Machine-learning estimates, not calculations

ML-HSE06 gives the Cr_i defect next to interstitial Li in beta-Ga2O3 (remark: shallow levels aren't counted) a ε(+2/+1) − E_V of 3.31 eV. ML-predicted HSE06 gives a single Al atom replacing Zr and As on the Zr sublattice on neighbouring sites in monoclinic ZrO2 (P21/c) (remark: shallow levels aren't counted) a transition level above valence band (+1/0) of 0.83 eV. ML-predicted HSE06 gives Sr on the Hf sublattice as a nearest neighbour of Ag at a site normally held by Hf in monoclinic HfO2 (remark: shallow levels aren't counted) a ε(-2/-3) above the valence band maximum of 1.69 eV. estimated HSE06 gives the first-neighbour pair formed by Cu at an interstitial site and the F_O substitutional defect in α-quartz SiO2 (remark: shallow levels aren't counted) a transition level above valence band (0/-2) of 7.12 eV. estimated HSE06 predicts that interstitial Li next to interstitial Si in silicon (remark: shallow levels aren't counted) has a transition level above valence band (+1/0) of 0.6 eV.